Estimates, from a fitted model

Ti0.5Sc0.5N: ML-estimated highest phonon frequency = 589 cm⁻¹